Output of a DFT surrogate for possibly hypothetical materials

At the ML-r2SCAN level, amorphous Si77Ga16Al7 (remark: a learned potential made the glass) shows a formation energy of 0.2 eV/atom.

At the ML-r2SCAN level, La(NbO3)3 in P21/c shows a hole mass of 5 m_e.

According to ML-r2SCAN, MnFe3Co2As5 in Cm has a plasma frequency of 2.2 eV.

At the ML-r2SCAN+rVV10 with HSE06 band edges level, interstitial F in Ag7Hf6F31 in R-3 (at the defect's most favorable μ limit) (remark: further charges may be stable) shows a formation energy with Fermi level in mid gap of -0.4 eV.